* trigonal aluminum rubidium sulfate (RbAl(SO₄)₂) (P-3m1): ML-HSE06 ε∞ 2.3